Estimated by a model fitted to DFT

When P63/mmc Mg(10-11) on Fm-3m LaSe(100) is calculated with surrogate r2SCAN+rVV10, the interface separation energy is 0.8 J m⁻². We ran surrogate r2SCAN+rVV10 on rhombohedral Y2C(10-14) deposited on hexagonal Ru(10-11) and found that its interface separation energy is 3.3 J m⁻². When cubic ZrC(100) deposited on cubic V3Sn(100) is calculated with surrogate r2SCAN+rVV10, the interface separation energy is 3.5 J m⁻². When NaCl-type TbTe(100) deposited on orthorhombic PbBr2(100) is calculated with surrogate r2SCAN+rVV10 (remark: this method failed a lab check: work of separation), the interface separation energy is 0.7 J m⁻². When rhombohedral NiTiO3(0001) deposited on trigonal MgAl2C2(0001) is calculated with surrogate r2SCAN+rVV10, the interface separation energy is 1.6 J m⁻². We ran surrogate r2SCAN+rVV10 on bcc Cr(100) deposited on cubic Si(100) (remark: this method failed a lab check: work of separation) and found that its interface separation energy is 3.5 J m⁻². We ran surrogate r2SCAN+rVV10 on P-3m1 La2O2S(0001) on R-3m La2GeI2(0001) and found that its interface separation energy is 0.2 J m⁻². When TaN(10-10) [P-6m2] deposited on fcc Co(100) is calculated with surrogate r2SCAN+rVV10, the interface separation energy is 3.2 J m⁻². We ran surrogate r2SCAN+rVV10 on P63/mmc LiO(0001) on I-4 InPS4(100) and found that its interface separation energy is 0.4 J m⁻². When tetragonal Mo3B2(100) deposited on hexagonal AuSn(10-11) is calculated with surrogate r2SCAN+rVV10, the interface separation energy is 3.4 J m⁻². We ran surrogate r2SCAN+rVV10 on cubic TaN(100) deposited on orthorhombic LaRh(001) and found that its interface separation energy is 1.8 J m⁻². We ran surrogate r2SCAN+rVV10 on fcc Rh(110) deposited on pyrite-type CuS2(100) and found that its interface separation energy is 2.8 J m⁻².